BeAg2PdI6 (space group P42/m, #84), (312) surface plane by ML-r2SCAN+D4 -> ionisation energy 6.06 eV
InSnSbO6 (space group P42nm, #102), (110) surface plane by ML-r²SCAN -> ionisation energy 7.48 eV
TmWN3 (space group P21/c, #14), (11-1) surface plane by ML-r²SCAN (remark: 4f levels left out) -> ionisation energy 5.46 eV
Ca3In2O6 (space group Pmc21), (110) surface by ML-r²SCAN -> ionisation energy 4.90 eV
ZnInAlTe4 (space group I-4), (110) surface by ML-r²SCAN -> ionisation energy 5.50 eV
Li4OBr2 (space group I4/mmm, #139), (111) surface plane by ML-r²SCAN -> ionisation energy 5.74 eV
KAuH (space group C2/m, #12), (111) surface plane by ML-r²SCAN -> ionisation energy 3.49 eV
As4O4 (space group P21/c, #14), (120) surface plane by ML-r2SCAN+rVV10 -> ionisation energy 5.52 eV
Lu2O2(CN2) (space group P-3m1, #164), (10-11) surface plane by ML-r²SCAN -> ionisation energy 5.75 eV
K2Be2O3 (space group P21/c, #14), (001) surface plane by ML-r²SCAN -> ionisation energy 3.38 eV
Cu3Ge2Ta2O12 (space group Pn-3), (110) surface by ML-r2SCAN+U -> ionisation energy 6.75 eV
Na2ZnSiO4 (space group Pmn21, #31), (010) surface plane by ML-r²SCAN -> ionisation energy 4.80 eV
BaSnTeO6 (space group C2/c, #15), (11-2) surface plane by ML-r²SCAN -> ionisation energy 6.67 eV
Rb4CaF6 (space group R-3c, #167), (01-12) surface plane by ML-r2SCAN+rVV10 -> ionisation energy 5.98 eV
In2TeS4 (space group C2/m, #12), (20-1) surface plane by ML-r2SCAN+rVV10 -> ionisation energy 5.58 eV
AcSAt (space group R-3m, #166), (01-12) surface plane by ML-r2SCAN+rVV10 -> ionisation energy 5.87 eV
LiCd2InTe4 (space group Pmn21, #31), (110) surface plane by ML-r²SCAN -> ionisation energy 5.69 eV
antifluorite K2Po, (110) surface plane by ML-r2SCAN+rVV10 -> ionisation energy 3.89 eV
KBaInP2 (space group R3, #146), (2-1-13) surface plane by ML-r²SCAN -> ionisation energy 3.13 eV
RbTi2SbO6 (space group P-3, #147), (0001) surface plane by ML-r²SCAN -> ionisation energy 4.38 eV
LiAsO3 (space group Pnma, #62), (100) surface plane by ML-r2SCAN+rVV10 -> ionisation energy 7.78 eV
LiBa3Lu2InP2O5 (space group I-4m2, #119), (114) surface plane by ML-r²SCAN -> ionisation energy 2.93 eV
MnRe4C14O14I3 (space group C2/c, #15), (110) surface plane by ML-r2SCAN+rVV10 -> ionisation energy 6.20 eV
TaGe4N7 (space group F-43m), (110) surface by ML-r²SCAN -> ionisation energy 5.81 eV